Rough figures, taken from calculations and perturbed at random.

Note that the approximate DFT-HSE06 binding energy (positive if they attract) (between neutral defects) for a nearest-neighbor Be(Si)–N(C) pair in 4H-carborundum (#186) is about 4.1 eV.
The approximate DFT-HSE06 data give the migration barrier (along [0 0 1]) for diffusion of interstitial As in polar orthorhombic hafnium(IV) oxide (#29, +5 charge state) as about 2.53 eV.
[approximate DFT-HSE06] The transition level above valence band (+1/0) for a nearest-neighbor Ge(Si)–N(Si) pair in diamond cubic elemental silicon (#227) is about 0.1 eV.
Property: electron barrier from the first layer into the second; system: the InP/Al₀.₂₅In₀.₇₅P heterojunction, strained to InP (110); approximate HSE06+SOC value: about 0.2 eV.
Approximate DFT-HSE06 puts the transition level above valence band (+1/0) for a nearest-neighbor P(Se)–V(W) pair in 2H-tungsten(IV) selenide (remark: P_Se–v_W(+1) can rearrange into a lower defect; P_Se–v_W(0) can rearrange into a lower defect; P_Se–v_W can rearrange into a lower defect) at -0.3 eV.
Turning to diffusion of interstitial Ge in zinc blende gallium monophosphide (#216, neutral), the approximate DFT-HSE06 migration barrier (in all three dimensions) amounts to about 0.58 eV.
Density functional theory with approximate DFT-HSE06 puts the binding energy (positive if they attract) (between neutral defects) for a nearest-neighbor As(N)–Ca(Ga) pair in α-gallium mononitride (remark: As_N–Ca_Ga can rearrange into a lower defect) at about 0.71 eV.
According to approximate DFT-HSE06, the migration barrier (in all three dimensions) for V(Ga)-mediated In(Ga) diffusion in zinc blende gallium monophosphide (#216, -3 charge state) (remark: The r2SCAN search in 216 sites also met a path whose top is at only about 2.1 eV) equals about 2.8 eV.
The transition level below conduction band (0/-1) for Ta on Hf's site next to interstitial H in HfO2 (Pca21), according to approximate DFT-HSE06, is about 1.1 eV.
This section concerns Sn substituting for Si in atomic plane 1 of the interface between amorphous Ti₀.₅₀(Si,Ge)0.50 and Si₀.₅Ge₀.₅ (site 1, coordinated by 2 Ge and 2 Si, sample 13), whose shift of the electron barrier in approximate HSE06+SOC is 0.0 eV.
The short answer is that the approximate DFT-HSE06 binding energy (positive if they attract) (between neutral defects) for Be on B's site next to interstitial H in cubic BAs (F-43m) is about 1.14 eV.
Estimated transition level above valence band (+3/+1) for a nearest-neighbor Nb(Sn)–V(O) pair in rutile tin(IV) oxide (approximate DFT-r2SCAN): 1.56 eV.
When a nearest-neighbor Cd(Ga)–Sc(Ga) pair in hexagonal gallium mononitride is treated with approximate DFT-r2SCAN, the transition level above valence band (0/-1) is about 0.01 eV.
The approximate DFT-HSE06 number for the top of the highest hop in which the guest moves of V(Cd)-mediated Be(Cd) diffusion in zinc blende cadmium(II) telluride (#216, -2 charge state) (remark: The lowest form's or the saddle's largest moves, in the smaller cell and then in HSE06, add up to over 0.8 Å, so HSE06's value is less sure) is about 1.1 eV.
